Estimates for ideal, clean interfaces

| compound | functional | remark | separation work [J/m2] |
|---|---|---|---|
| SrTiO₃ (100)/Y₂MoO₆ (100) junction | ML-estimated r2SCAN+rVV10 | - | 1.49 |
| Pm-3m ZrRh3(110) on Fm-3m Ni(110) | ML-estimated r2SCAN+rVV10 | - | 3.87 |
| Co₂FeSi (111)/HfTe₂ (0001) junction | ML-estimated r2SCAN+rVV10 | - | 1.75 |
| ZrB₂ (101̄1)/Pt (110) junction | ML-estimated r2SCAN+rVV10 | - | 4.78 |
| P3112 V6C5(0001) on F-43m ZnTe(111)A | ML-estimated r2SCAN+rVV10 | this method failed a lab check: work of separation | 1.49 |
| SrHg (110)/Ca₃BiN (110) junction | ML-estimated r2SCAN+rVV10 | this method failed a lab check: work of separation | 1.05 |
| hexagonal La (0001)/NiSi₂ (110) junction | ML-estimated r2SCAN+rVV10 | - | 2.74 |
| LaGa₂ (101̄2)/InP (100) junction | ML-estimated r2SCAN+rVV10 | this method failed a lab check: work of separation | 2.26 |
| Zr₂Se (100)/cubic C (110) junction | ML-estimated r2SCAN+rVV10 | this method failed a lab check: work of separation | 3.03 |
| ZnAl₂O₄ (100)/Si₃Ge (110) [diamond structure (100)] junction | ML-estimated r2SCAN+rVV10 | - | 2.53 |
| Ti₃AlC (110)/YIr₂ (100) junction | ML-estimated r2SCAN+rVV10 | - | 4.52 |
| In (110)/NiB (111) junction | ML-estimated r2SCAN+rVV10 | - | 1.56 |